A fitted model's guesses for materials that may not exist (not simulated directly)

Compound; Symmetry; Functional; Plasma energy [eV]
rhombohedral intermetallic Ag2NiCa9; R-3m; ML-r2SCAN; 2.74